Machine-learning estimates, not calculations

When a NaYS₂(101̄1)/GaP(110) junction is calculated with surrogate r2SCAN+rVV10, the work of separation (WoS) is 0.6 J/m2.

When the interface between Mg(0001) and NbO(110) (niobium monoxide type) is calculated with surrogate r2SCAN+rVV10 (remark: this method has passed no lab check, and failed one on pairs that react), the interfacial cleavage energy is 2 J/m2.